Estimates, from a fitted model

# ML-estimated atomic volume [Å³]; ML-estimated Debye temperature θ_D [K]
Cs3Cu2Tc3Br14 33 110
LiYOsF6 12.8 320
AlNiH4O2F5 9.2 510
CsAgN2C2 27 130
CCu8S6 15.7 260
LiO9W3 12.2 360
BaAl2C2 15.6 550
LaBiNi 25 220